P-4m2 InGaAs2(001) [zincblende (100)] on R-3 ZnSnF6(01-12); ML-r2SCAN+rVV10 (remark: this method failed a lab check); work of separation 0.32 J/m²
MoB(001) [I4$_{1}$/amd] on a Ba$_{3}$MgNb$_{2}$O$_{9}$(0001) [P$\bar{3}$m1] substrate; ML-r2SCAN+rVV10 (remark: this method failed a lab check); work of separation 0.84 J/m²
NaBr(100) [Fm$\bar{3}$m] on a Tl(10$\bar{1}$0) [P6$_{3}$/mmc] substrate; ML-r2SCAN+rVV10 (remark: this method failed a lab check); work of separation 0.33 J/m²
WP$_{2}$(021) [Cmc2$_{1}$] on a Bi$_{2}$Sn$_{2}$O$_{7}$(110) [Fd$\bar{3}$m] substrate; ML-r2SCAN+rVV10 (remark: this method failed a lab check); work of separation 1.00 J/m²
LaZn(110) [Pm$\bar{3}$m] on an Ir$_{3}$Si(110) [I4/mcm] substrate; ML-r2SCAN+rVV10 (remark: this method failed a lab check); work of separation 4.48 J/m²
Fm-3m ZrB12(111) on Fd-3m Ge(100), fit 4; ML-r2SCAN+rVV10 (remark: this method failed a lab check); work of separation 2.62 J/m²
P3121 BaZnO2(10-10) on Pnma YF3(010); ML-r2SCAN+rVV10 (remark: this method failed a lab check); work of separation 1.07 J/m²
TaSe$_{3}$(001) [P2$_{1}$/m] on a ZrRh$_{3}$(110) [Pm$\bar{3}$m] substrate; ML-r2SCAN+rVV10 (remark: this method failed a lab check); work of separation 2.30 J/m²
ErSb(100) [Fm$\bar{3}$m] on a BaO$_{2}$(001) [I4/mmm] substrate; ML-r2SCAN+rVV10 (remark: this method failed a lab check); work of separation 1.10 J/m²
LaB$_{6}$(111) [Pm$\bar{3}$m] on a PbZrO$_{3}$(011) [Pbam] substrate; ML-r2SCAN+rVV10 (remark: this method failed a lab check); work of separation 1.10 J/m²
I41/amd NbBO4(100) on Fm-3m NaCl(110), fit 3; ML-r2SCAN+rVV10 (remark: this method failed a lab check); work of separation 0.67 J/m²
P6422 TaSi2(10-10) on R-3m NaYS2(0001); ML-r2SCAN+rVV10 (remark: this method failed a lab check); work of separation 0.86 J/m²
I41/a CaWO4(001) on P-4m2 InGaAs2(100) [zincblende (110)], fit 2; ML-r2SCAN+rVV10 (remark: this method failed a lab check); work of separation 0.42 J/m²
AgAlS$_{2}$(101) [I$\bar{4}$2d] on a Pd$_{5}$Bi$_{2}$(100) [C2/c] substrate; ML-r2SCAN+rVV10 (remark: this method failed a lab check); work of separation 1.25 J/m²
Ni(110) [Fm$\bar{3}$m] on a Cu$_{2}$SnTe$_{3}$(010) [Imm2] substrate; ML-r2SCAN+rVV10 (remark: this method failed a lab check); work of separation 2.34 J/m²
YMg(110) [Pm$\bar{3}$m] on a CaS(100) [Fm$\bar{3}$m] substrate; ML-r2SCAN+rVV10 (remark: this method failed a lab check); work of separation 0.75 J/m²